Estimates, from a fitted model

Each compound, then its ML-estimated band-gap energy [electron-volts]
LiBiSO is 1.39
RbCuBr3 is 1.73
Zr3Eu3Ba2Sb4Se17 is 0.98
Ba4Cs3Sb5S14 is 2.53
NbP2Se8 is 1.36
Ca11Si10O31 is 7.31
Ti3Ag2O7 is 2.78
CsPrZnS3 is 3.20
EuLiF3 is 3.72
CdIn2O0.12S3.88 is 2.31
AlAs0.48Sb0.52 is 1.68
BaYb0.06Sc1.94Se4O12 is 4.76
RbNdP2Se7 is 2.10
trigonal Sb3GaTe7Sn (P-3m1, no. 164) is 0.45
Ni3V2S8 is 0.56
CuVCs2S4 is 1.80